These calculated values have been blurred a little, so none is exact

Interstitial tantalum diffusion in orthorhombic YF3 (q = +5) was studied in approximate r2SCAN meta-GGA (remark: The lowest form's or the saddle's largest moves, in the smaller cell and then in HSE06, add up to over 0.8 Å, so HSE06's value is less sure), where its migration barrier along [0 1 0] equals 1.4 eV.

Within approximate HSE06 hybrid DFT, substitutional platinum in diamond cubic Si (space group Fd-3m, no. 227) is found to have an E(-/0) - E_VBM of 0.76 eV.

A complex of a phosphorus-on-silicon substitution and a phosphorus-on-silicon substitution in hafnon (HfSiO4) was studied in approximate HSE06 hybrid DFT (remark: some electrons of P_Si–P_Si(-4) may be the host's own; P_Si–P_Si(-4) may not be converged; some electrons of P_Si(-3) may be the host's own), where its binding energy for P_Si^{3-} + P_Si^{-} ⇌ (P_Si-P_Si)^{4-} (> 0 is attractive) equals -0.26 eV.

A vacancy of N next to a vacancy of Si in beta-Si3N4 (space group P63/m) was studied in approximate HSE06 hybrid DFT (remark: v_N–v_Si(-4) may not be converged; at or just beyond a band edge in HSE06), where its E(4-/3-) - E_VBM equals 5.69 eV.

Within approximate r2SCAN meta-GGA, interstitial phosphorus diffusion in rutile GeO2 (q = +5) (remark: r2SCAN's barrier changed by +0.40 eV from the smaller supercell to the larger, so it may not be converged in the cell's size) is found to have a migration barrier along [0 0 1] of 1.87 eV.

A complex of a zirconium-on-silicon substitution and a gallium-on-silicon substitution in α-quartz SiO2 (space group P3221, no. 154) was studied in approximate HSE06 hybrid DFT, where its binding energy for neutral defects (> 0 is attractive) equals 0.04 eV.

Within approximate HSE06 hybrid DFT, B on Ge's site next to interstitial O in zinc-blende SiGe (space group F-43m) (an ordered alloy) is found to have a binding energy for B_Ge^{-} + O_i^{0} ⇌ (B_Ge-O_i)^{-} (> 0 is attractive) of 0.83 eV.

Sc on Ga's site next to a vacancy of Ga in wurtzite GaN (space group P63mc) was studied in approximate HSE06 hybrid DFT (remark: Sc_Ga–v_Ga can rearrange into a lower defect), where its E(2-/-) - E_VBM equals 1.79 eV.

Interstitial cobalt diffusion in monoclinic ZrO2 (q = +3, unpaired electrons: 2) was studied in approximate r2SCAN meta-GGA (remark: If the spin changes on the way, to 4 unpaired electrons, the barrier in r2SCAN could be as low as 2.93 eV), where its migration barrier within the (1 0 0) plane equals 3.1 eV.

A vacancy of N next to interstitial H in wurtzite AlN (space group P63mc) was studied in approximate HSE06 hybrid DFT, where its binding energy for EF at the CBM (> 0 is attractive) equals 0.57 eV.

A complex of a beryllium-on-silicon substitution and an arsenic-on-silicon substitution in 4H-SiC (space group P63mc, no. 186) was studied in approximate HSE06 hybrid DFT (remark: at or just beyond a band edge in HSE06), where its E(0/+) - E_VBM equals 0.5 eV.

A complex of a nitrogen-on-oxygen substitution and a gallium-on-indium substitution in bixbyite In2O3 was studied in approximate HSE06 hybrid DFT, where its E(-/0) - E_VBM equals 2.38 eV.